Predictions of a model fitted to DFT for materials that may not exist (not first-principles results):

Within ML-r²SCAN with HSE06 band edges, a Gd_{Sr} center in Sr5V3O12Br (P63/m) (in the growth limit that most favours this defect) (remark: further charges may be stable) is found to have a defect formation energy at mid-gap of -1.0 eV.
Within ML-r²SCAN+rVV10, Ca3Ce2ThP6(001) surface (C2/m) (from the bulk band edges) is found to have a valence band maximum below the vacuum level of 3.3 eV.
melt-quenched amorphous (Al2O3)0.264(HfO2)0.351(TiO2)0.297(Sc2O3)0.088 was studied in ML-r²SCAN+rVV10 (remark: a learned potential made the glass), where its Young's modulus of elasticity equals 144 GPa.
Within ML-r²SCAN+rVV10, SrTiPbO5 (Pbca) is found to have a predicted band gap of 2.1 eV.
Within ML-r²SCAN+rVV10, the (102) surface of ZnMg3Te4 (I-42m) is found to have a valence band maximum below the vacuum level of 5.9 eV.
Within ML-HSE06 hybrid DFT, vanadium at the Rb position in Rb2C2 (Pnma) (remark: further charges may be stable) is found to have a (+/0) defect level above the top of the valence band of 3.2 eV.
Within ML-HSE06 hybrid DFT, RhPt3Hg (P21/m) is found to have a predicted band gap of 0.0 eV.
Sr3Se2S (Cc) was studied in ML-r²SCAN+rVV10, where its average lattice thermal conductivity κ_L at 300 K without isotope scattering (Boltzmann transport equation, r2SCAN) equals 2.6 W/m·K.
Within ML-r²SCAN+rVV10 with HSE06 band edges, CdSe (10-10) (P63mc) covered by Ta2GaC (0001) (P63/mmc) (remark: this method failed a lab check) is found to have a Φ_Bn of -0.1 eV.
ScWC2(10-14) surface (R-3m) was studied in ML-RPBE, where its H adsorption energy (RPBE) equals -0.3 eV.
Zr3NbRu2 (P4/mmm) was studied in ML-r2SCAN meta-GGA, where its unscreened plasma frequency equals 4.8 eV.
Within ML-r2SCAN meta-GGA, a V_{O}^0 center in HgRu6O12 (P4/n) (under oxygen-rich conditions) is found to have a defect formation enthalpy ΔH_f of 3.1 eV.
monolayer SnSe2 on NbS2 was studied in ML-r²SCAN+rVV10 with HSE06 band edges (remark: this method failed a lab check), where its Φ_Bn equals 1.0 eV.
melt-quenched amorphous (In2O3)0.232(SnO2)0.344(ZnO)0.331(Al2O3)0.093 was studied in ML-r2SCAN meta-GGA (remark: a learned potential made the glass), where its ε(0) equals 14.
Within ML-r²SCAN+rVV10, MgS (100) (Fm-3m)/WSi2 (001) (I4/mmm) (remark: this method failed a lab check) is found to have a work of separation of 0.8 J m-2.
a film of Pd3Sn on O-terminated diamond (111) was studied in ML-r2SCAN meta-GGA, where its areal energy density of the interface equals -1.0 J m-2.
V5Fe6Ni(001) surface (Immm) was studied in ML-r2SCAN meta-GGA, where its r²SCAN adsorption energy of CO equals -2.5 eV.
Within an ML model of the study of adsorption in HSE06+D4 (starting from r²SCAN's structures), the (130) surface of Rb4ZnN2 (Cmcm) is found to have an E_ads of OH (HSE06+D4) of -0.8 eV.
CaMo2S4 (P1) was studied in ML-r2SCAN meta-GGA, where its predicted band gap equals 0.9 eV.
Within ML-r²SCAN+rVV10 with HSE06 band edges, a Ga_{Cd} center in CdGaAsSe (R3m) (in the growth limit that most favours this defect) (remark: further charges may be stable) is found to have a defect formation energy at mid-gap of -0.2 eV.
Within ML-HSE06 hybrid DFT, amorphous Ga28Ge11Se61 (remark: a learned potential made the glass) is found to have a predicted electronic band gap ignoring tail states of 2.4 eV.
melt-quenched amorphous Si0.73Ta0.21P0.06O1.112N0.682 was studied in ML-r²SCAN with HSE06's shift (remark: a learned potential made the glass; this method failed a lab check), where its predicted E_g (Tauc) equals 3.8 eV.
Within ML-r²SCAN+rVV10 with HSE06 band edges, Rh (111)/single-layer GeS (remark: this method failed a lab check) is found to have a Φ_Bn of 0.9 eV.
Ca2MgMoO6 (C2/m) was studied in ML-r2SCAN meta-GGA, where its average electron effective mass equals 1.6 m_0.